Compound & Method & Remark & n-type SBH [eV] \\
\hline
tetragonal Sr2Nb5O9(001)/tetragonal BaO2(001) interface & ML-r²SCAN+rVV10 with HSE06 band edges & this method failed a lab check & 1.52 \\
cubic TiN(100)/orthorhombic LaAsTe(001) interface & ML-r²SCAN+rVV10 with HSE06 band edges & this method failed a lab check & -0.02 \\
Fm-3m Ag(111) on I4/mmm Ca4Bi2O(001) & ML-r²SCAN+rVV10 with HSE06 band edges & this method failed a lab check & 0.50 \\
Fd-3m TiW(100) [bcc (100)] on Pnma Ba3GeO(010) & ML-r²SCAN+rVV10 with HSE06 band edges & this method failed a lab check & 0.48 \\
cubic YMg(100)/orthorhombic MgGeN2(100) interface & ML-r²SCAN+rVV10 with HSE06 band edges & this method failed a lab check & 1.58 \\
B1 HoAs(100)/cubic Si(100) interface, coincidence cell 3 & ML-r²SCAN+rVV10 with HSE06 band edges & this method failed a lab check; 4f levels left out & 0.54 \\
rock-salt NbN(100)/hexagonal CaAgP(10-10) interface & ML-r²SCAN+rVV10 with HSE06 band edges & this method failed a lab check & 0.11 \\
body-centered cubic V(100)/NaCl-type TmN(100) interface & ML-r²SCAN+rVV10 with HSE06 band edges & this method failed a lab check; 4f levels left out & -0.21 \\
Fm-3m Au(110) on I-4 ZnGa2Te4(100) & ML-r²SCAN+rVV10 with HSE06 band edges & this method failed a lab check & 1.07 \\
monoclinic MoO2(100)/zinc-blende BN(110) interface & ML-r²SCAN+rVV10 with HSE06 band edges & this method failed a lab check & 3.57 \\
α-Tl(10-10)/rhombohedral YOF(0001) interface & ML-r²SCAN+rVV10 with HSE06 band edges & this method failed a lab check & 2.53 \\
tetragonal Ir3Si(001)/tetragonal InGaSb2(100) [zincblende (110)] interface & ML-r²SCAN+rVV10 with HSE06 band edges & this method failed a lab check & -0.16 \\